- Ir(111) on TaN-ended Ta2N(11−21) (ε-Fe2N structure): ML-r²SCAN+rVV10 (remark: this method failed a lab check) work of separation 5.25 J m⁻²
- magnesium fluoride (101) with an indium(101) overlayer: ML-r²SCAN+rVV10 (remark: this method failed a lab check) work of separation 0.32 J m⁻²